Estimates, from a fitted model

For each compound: ML-estimated formation enthalpy [eV/atom]; ML-estimated thermal expansion coefficient α [10⁻⁶/K]; ML-estimated highest phonon frequency [cm⁻¹]; ML-estimated polycrystalline bulk modulus [GPa]
Ag3SbTe2: -0.12, 20.9, 160, 42.4
FeBrO [Pmmn]: -1.3, 16.7, 610, 33.4
Li3YSbP: -1.0, 17.4, 390, 51
SrBH5: -0.45, 22.2, 2500, 30.4
Sr3MgO4: -3.0, 12.9, 450, 102
CoTe0.356S0.534: -0.38, 12.6, 380, 81
FeN0.8918O0.0182: -0.23, 9.0, 630, 192
Mo2S: -0.40, 9.8, 400, 163
AlNO4: -1.4, 19.7, 1500, 29.8
AlZn2H7: 0.00, 19.3, 2200, 20.1
NdMn2: -0.04, 14.5, 240, 63
tantalum tetrabromide: -1.0, 26.0, 280, 16.3
Zr3Si5: -0.80, 9.7, 430, 137
Br9ErMg3: -1.9, 26.8, 300, 19.3
Er0.92Mn1.08O3: -3.0, 8.6, 660, 171
YbGe3: -0.45, 16.1, 230, 75
La3Rh22 [I41/amd]: -0.19, 8.6, 260, 184
Ca6HfS8: -2.3, 12.9, 350, 58
GdCd0.75Co0.25O2.968 [Pnma]: -2.6, 9.4, 630, 152
KBiF4: -2.6, 25.7, 400, 42.3
NaCa4: -0.02, 29.8, 170, 15.4
Nb2Ga5 [P4/mbm]: -0.32, 11.5, 290, 126
Ag2Ni3F8: -1.9, 15.0, 510, 87
RbHCl2: -1.5, 39.7, 1400, 13.6
Li5Co3F14: -2.6, 22.9, 640, 42.4
GdPd2: -0.9, 12.4, 200, 122
Pt3F8: -1.2, 16.2, 600, 46.1
Al13As4: -0.18, 12.8, 380, 67
Sr2Cu3As2O2 [I4/mmm]: -1.3, 17.6, 420, 71
CuH2: 0.13, 20.2, 1800, 60
Ga7O10: -2.3, 5.7, 750, 186
La2ZnF8: -3.9, 14.9, 520, 81